Rough figures, taken from calculations and perturbed at random.

If approximate HSE06 is used for the H_i-H_i associate in zincblende ZnSe, the resulting Eb for EF at midgap (isolated defects minus complex) is about 1.3 eV.
For reference, the approximate r2SCAN Eb for N_O (q = +5) + Nb_Hf (q = +1) → (N_O–Nb_Hf) (q = +6) (isolated defects minus complex) for the N_O-Nb_Hf associate in monoclinic HfO2 (P2_1/c) (remark: N_O–Nb_Hf(+6) may not be converged; N_O(+5) may not be converged) is about -1.13 eV.
System: the Be_Ga-Si_Ga associate in wurtzite GaN (P6_3mc); functional: approximate HSE06; Eb for EF at midgap (isolated defects minus complex): about 0.7 eV.
In approximate HSE06, the Eb for EF at the CBM (isolated defects minus complex) associated with Ga on Zr's site next to a vacancy of O in monoclinic ZrO2 (P21/c) is 1.14 eV.
Within approximate PBE0, the Eb for Al_Ga (q = 0) + V_Ga (q = 0) → (Al_Ga–V_Ga) (q = 0) (isolated defects minus complex) for the Al_Ga-V_Ga associate in β-Ga2O3 (remark: Al_Ga–v_Ga can rearrange into a lower defect; v_Ga can rearrange into a lower defect) comes to -0.14 eV.
